Estimates from a network trained on simulations for real and hypothetical materials (not simulated directly).

| compound | symmetry | case | functional | ionization potential [eV] |
|---|---|---|---|---|
| InAsTe$_{3}$ | Cmc2$_{1}$, no. 36 | (1 0 0)-oriented surface, from the bulk band edges | ML-r²SCAN | 5.15 |